Estimated by a model fitted to DFT

According to ML-DFT-HSE06, the Hf-Hf pair (Hf_La–Hf_La) in hexagonal lanthanum(III) oxide [P-3m1, No. 164] has a binding energy of the complex (neutral defects, energy released on pairing) of 0.53 eV. According to ML-predicted DFT-r2SCAN, the O–vacancy pair moving on the As sublattice in gallium(III) arsenide (net charge 0) has a migration barrier of 2.64 eV. At the ML-estimated DFT-r2SCAN level, Fe interstitial migration in polar orthorhombic hafnium dioxide (doubly positive) shows a migration barrier of 2.63 eV. According to ML-estimated DFT-HSE06, Zn interstitial migration in ordered zinc blende Si0.5Ge0.5 (singly positive) has a migration barrier of 0.51 eV. At the ML-estimated DFT-HSE06 level, interstitial Mn next to interstitial N in diamond cubic Si [Fd-3m] (remark: shallow levels aren't counted) shows a transition level ε(1+/0) measured down from the CBM of 0.54 eV. According to surrogate DFT-HSE06, Pt migration by the interstitial mechanism in ZrO2 [P21/c] (monoclinic, charge +1) has a migration barrier of 2.88 eV. According to ML-predicted DFT-r2SCAN, N interstitial migration in 4H-silicon carbide (triply negative) has a migration barrier of 2.47 eV. At the ML-estimated DFT-HSE06 level, Ga on Ge's site next to Zn on Ge's site in diamond-cubic Ge [Fd-3m] shows a binding energy of the complex (neutral defects, energy released on pairing) of -0.11 eV. According to ML-predicted DFT-HSE06, the B-vacancy pair (B_Al–V_La) in rhombohedral perovskite lanthanum aluminum oxide has a binding energy of the complex ((B_Al–V_La)^{3-} formed from B_Al^{0} + V_La^{3-}, energy released on pairing) of 0.19 eV. According to estimated DFT-r2SCAN, Ta interstitial migration in aluminum arsenide (singly positive) has a migration barrier of 1.84 eV. At the ML-predicted DFT-HSE06 level, the Cd-W pair (Cd_Zr–W_Hf) in monoclinic ordered Hf0.5Zr0.5O2 [Pc, No. 7] (an ordered alloy) (remark: shallow levels aren't counted) shows a transition level ε(1−/2−) measured from the VBM of 3.86 eV. According to estimated DFT-HSE06, the Ru–vacancy pair (Ru_C–V_C) in cubic carbon [Fd-3m, No. 227] has a binding energy of the complex ((Ru_C–V_C)^{1+} formed from Ru_C^{1+} + V_C^{0}, energy released on pairing) of 9.15 eV. At the ML-estimated DFT-HSE06 level, the Y-Zr pair (Y_Zn–Zr_Zn) in zinc(II) oxide shows a binding energy of the complex (neutral defects, energy released on pairing) of -0.53 eV. At the estimated DFT-HSE06 level, the Li-Si pair (Li_In–Si_Ga) in CuAu-I ordered In0.5Ga0.5As [P-4m2, No. 115] (an ordered alloy) shows a binding energy of the complex (EF at midgap, energy released on pairing) of 0.56 eV. At the ML-DFT-HSE06 level, the Sc-vacancy pair (Sc_Ga–V_Ga) in beta-gallia shows a binding energy of the complex (neutral defects, energy released on pairing) of 0 eV. At the ML-predicted DFT-HSE06 level, the C-K pair (C_Al–K_i) in aluminum nitride shows a binding energy of the complex ((C_Al–K_i)^{1-} formed from C_Al^{2-} + K_i^{1+}, energy released on pairing) of 2.61 eV. According to ML-estimated DFT-HSE06, the Nb-vacancy pair (Nb_Mo–V_Mo) in 2H-molybdenum(IV) sulfide [P63/mmc, No. 194] has a binding energy of the complex (EF at the CBM, energy released on pairing) of -0.66 eV. At the ML-DFT-HSE06 level, the Al-Ni pair (Al_Ge–Ni_i) in hexagonal germanium oxide shows a binding energy of the complex ((Al_Ge–Ni_i)^{1+} formed from Al_Ge^{1-} + Ni_i^{2+}, energy released on pairing) of 2.23 eV. At the ML-DFT-r2SCAN level, Pd interstitial migration in bixbyite scandium(III) oxide (net charge 0) shows a migration barrier of 0.82 eV. According to estimated DFT-HSE06, the Al-Ni pair (Al_Mg–Ni_i) in magnesia (remark: shallow levels aren't counted) has a transition level ε(4+/3+) measured from the VBM of 0.01 eV. At the ML-predicted DFT-r2SCAN level, As migration by the vacancy mechanism in ZnTe [F-43m] (zinc-blende, on Te's site, paired with a vacancy of Te, charge -1) shows a migration barrier of 2.01 eV. According to ML-estimated DFT-HSE06, the Ca-In pair (Ca_Al–In_Al) in theta-aluminium oxide has a binding energy of the complex (neutral defects, energy released on pairing) of 0.05 eV. At the surrogate DFT-HSE06 level, C on F's site next to O on F's site in CaF2 [Fm-3m] shows a binding energy of the complex ((C_F–O_F)^{5+} formed from C_F^{5+} + O_F^{0}, energy released on pairing) of 1.52 eV. According to ML-predicted DFT-HSE06, the Be-Cd pair (Be_B–Cd_B) in hexagonal boron nitride has a binding energy of the complex ((Be_B–Cd_B)^{1-} formed from Be_B^{1-} + Cd_B^{0}, energy released on pairing) of 0.54 eV. At the ML-predicted DFT-HSE06 level, the K-Mg pair (K_Ga–Mg_Ga) in gallium(III) nitride shows a binding energy of the complex ((K_Ga–Mg_Ga)^{1-} formed from K_Ga^{0} + Mg_Ga^{1-}, energy released on pairing) of 0.42 eV. According to ML-predicted DFT-HSE06, the O-Li pair (O_N–Li_i) in orthorhombic disilicon dinitride oxide [Cmc21, No. 36] has a binding energy of the complex (EF at the CBM, energy released on pairing) of 1.08 eV. According to ML-DFT-HSE06, the Al-Be pair (Al_Si–Be_Si) in α-quartz silicon dioxide [P3221, No. 154] has a binding energy of the complex ((Al_Si–Be_Si)^{3-} formed from Al_Si^{1-} + Be_Si^{2-}, energy released on pairing) of -2.1 eV. At the estimated DFT-HSE06 level, the Al-O pair (Al_B–O_As) in zinc blende boron arsenide shows a binding energy of the complex (EF at the CBM, energy released on pairing) of 1.51 eV. According to ML-estimated DFT-HSE06, the Co-Li pair (Co_i–Li_i) in anatase (titania) (remark: shallow levels aren't counted) has a transition level ε(3+/2+) measured from the VBM of 2.64 eV. At the estimated DFT-HSE06 level, the As-vacancy pair (As_In–V_O) in bixbyite indium sesquioxide shows a binding energy of the complex ((As_In–V_O)^{0} formed from As_In^{0} + V_O^{1+} + e⁻, energy released on pairing) of 1.09 eV. At the ML-predicted DFT-HSE06 level, the In-K pair (In_Ce–K_i) in ceria (cerium(IV) oxide) [Fm-3m, No. 225] (remark: shallow levels aren't counted) shows a transition level ε(1+/0) measured from the VBM of 0.64 eV. At the ML-estimated DFT-HSE06 level, the B-Si pair (B_Be–Si_O) in wurtzite beryllia [P63mc, No. 186] shows a binding energy of the complex ((B_Be–Si_O)^{7+} formed from B_Be^{1+} + Si_O^{6+}, energy released on pairing) of -0.69 eV.